Output of a DFT surrogate for known or invented materials (not first-principles results).

Calculations on Zn(0001) bonded to ZnTiO3(0001) with ML-r²SCAN+rVV10 (remark: this method failed a lab check) yield a work of separation of 0.8 J/m².
With ML-r²SCAN+rVV10, we obtain for Pt3Sn(111) bonded to HfGeO4(001) (remark: this method failed a lab check) a work of separation of 0.8 J/m².
Calculations on Re(0001) bonded to MoSi2(101) with ML-r²SCAN+rVV10 (remark: this method failed a lab check) yield a work of separation of 4.5 J/m².
Calculations on CuZn(110) bonded to Li3PO4(010) with ML-r²SCAN+rVV10 (remark: this method failed a lab check) yield a work of separation of 0.5 J/m².
With ML-r²SCAN+rVV10, we obtain for Mo(110) bonded to Sn-terminated SrSnO3(010) (remark: this method failed a lab check) a work of separation of 3.0 J/m².
With ML-r²SCAN+rVV10, we obtain for Cr(110) on TiSi(001) (FeB structure) (remark: this method failed a lab check) a work of separation of 3.6 J/m².
With ML-r²SCAN+rVV10, we obtain for CuPd(110) on W-ended W2B(001) (CuAl2 structure) (remark: this method failed a lab check) a work of separation of 4.8 J/m².
With ML-r²SCAN+rVV10, we obtain for Au(111) bonded to WB(110) (remark: this method failed a lab check) a work of separation of 2.5 J/m².
Calculations on CuPd(110) bonded to Nb2C(01−12) with ML-r²SCAN+rVV10 (remark: this method failed a lab check) yield a work of separation of 3.7 J/m².
Calculations on TiAl(101) bonded to YAlO3(100) with ML-r²SCAN+rVV10 (remark: this method failed a lab check) yield a work of separation of 1.8 J/m².
Calculations on Rh(001) bonded to Ti2N(101) with ML-r²SCAN+rVV10 (remark: this method failed a lab check) yield a work of separation of 4.6 J/m².
Calculations on Sb(0001) bonded to VC(001) with ML-r²SCAN+rVV10 (remark: this method failed a lab check) yield a work of separation of 0.6 J/m².
Calculations on TiN(001) on B-ended ScB2(11−21) (aluminium diboride structure) with ML-r²SCAN+rVV10 (remark: this method failed a lab check) yield a work of separation of 2.4 J/m².
With ML-r²SCAN+rVV10, we obtain for W(110) on B-ended W2B(001) (CuAl2 structure) (remark: this method failed a lab check) a work of separation of 5.7 J/m².
With ML-r²SCAN+rVV10, we obtain for La(111) bonded to quartz-type SiO2(0001) (remark: this method failed a lab check) a work of separation of 0.4 J/m².
With ML-r²SCAN+rVV10, we obtain for Pd(111) bonded to rutile-type TiO2(100) (remark: this method failed a lab check) a work of separation of 0.8 J/m².
Calculations on Ag(001) bonded to MoSi-terminated Mo3Si(001) with ML-r²SCAN+rVV10 (remark: this method failed a lab check) yield a work of separation of 2.5 J/m².
Calculations on Al(111) on Hf-ended SrHfO3(101) (orthorhombic perovskite structure) with ML-r²SCAN+rVV10 (remark: this method failed a lab check) yield a work of separation of 1.2 J/m².
With ML-r²SCAN+rVV10, we obtain for Mo(110) on GaN(11−20) (wurtzite structure) (remark: this method failed a lab check) a work of separation of 2.9 J/m².
With ML-r²SCAN+rVV10, we obtain for Mg(0001) on TaN(110) (rock salt structure) (remark: this method failed a lab check) a work of separation of 2.6 J/m².
With ML-r²SCAN+rVV10, we obtain for Os(0001) on Li2O(110) (antifluorite structure) (remark: this method failed a lab check) a work of separation of 1.3 J/m².
With ML-r²SCAN+rVV10, we obtain for Zn(0001) bonded to RuO2(100) (remark: this method failed a lab check) a work of separation of 1.4 J/m².
Calculations on RuAl(110) on TaN-ended Ta2N(11−21) (ε-Fe2N structure) with ML-r²SCAN+rVV10 (remark: this method failed a lab check) yield a work of separation of 4.4 J/m².
With ML-r²SCAN+rVV10, we obtain for Ir(001) bonded to zinc blende-type BN(110) (remark: this method failed a lab check) a work of separation of 2.5 J/m².